# Values estimated by a neural network for materials that may not exist

## K4La3InO8 [R-3m], at 300 K
ML-r²SCAN+U results
phonon thermal conductivity of the isotopically pure crystal: 2.66 W/(m·K)

## Gd2CF2 [P-3m1], at 300 K
ML-DFT (r2SCAN) results
phonon thermal conductivity of the isotopically pure crystal: 6.0 W/(m·K)

## Y2ZnO2F4 [P-3m1]
ML-r²SCAN+D4 results
isotopically pure average lattice thermal conductivity at room temperature (r2SCAN, BTE): 4.0 W/(m·K)

## SrAl2O4 [P21], temperature: 300
ML-DFT (r2SCAN) results
isotopically pure average lattice thermal conductivity at room temperature (r2SCAN, BTE): 2.80 W/(m·K)

## Li3PaO4 [P2/c]
ML-r²SCAN+rVV10 results
isotopically pure average lattice thermal conductivity at room temperature (r2SCAN, BTE): 2.62 W/(m·K)

## NaLu(SO4)2 [P21/m], temperature: 300
ML-DFT (r2SCAN) results
isotopically pure average lattice thermal conductivity at room temperature (r2SCAN, BTE): 1.53 W/(m·K)

## NaAl5ON5H [C2/m], at 300 K
ML-DFT (r2SCAN) results
phonon thermal conductivity of the isotopically pure crystal: 28.0 W/(m·K)

## Rb4Pa4Te3S9 [P42/mbc], temperature: 300
ML-r²SCAN+rVV10 results
isotopically pure average lattice thermal conductivity at room temperature (r2SCAN, BTE): 1.28 W/(m·K)

## La3AlO6 [Pmm2]
ML-DFT (r2SCAN) results
isotopically pure average lattice thermal conductivity at room temperature (r2SCAN, BTE): 2.56 W/(m·K)

## LiCa2C3H [P4/mbm], temperature: 300
ML-DFT (r2SCAN) results
isotopically pure average lattice thermal conductivity at room temperature (r2SCAN, BTE): 5.2 W/(m·K)

## Ba6TeSe5 [C2/m], at 300 K
ML-r²SCAN+rVV10 results
phonon thermal conductivity of the isotopically pure crystal: 5.0 W/(m·K)

## Zn2Si9S20 [I-42m], temperature: 300
ML-DFT (r2SCAN) results
isotopically pure average lattice thermal conductivity at room temperature (r2SCAN, BTE): 2.24 W/(m·K)

## Co2Sc2O3S2 [Imm2], at 300 K
ML-DFT (r2SCAN) results
phonon thermal conductivity of the isotopically pure crystal: 6.6 W/(m·K)

## C10H8CaCuO11 [C2/c], at 300 K
ML-r²SCAN+rVV10 results
phonon thermal conductivity of the isotopically pure crystal: 1.72 W/(m·K)

## Nd2Pt2Pb2O11 [Pc]
ML-DFT (r2SCAN) results
isotopically pure average lattice thermal conductivity at room temperature (r2SCAN, BTE): 4.8 W/(m·K)

## MgHgS2 [P3m1]
ML-r²SCAN+rVV10 results
isotopically pure average lattice thermal conductivity at room temperature (r2SCAN, BTE): 3.00 W/(m·K)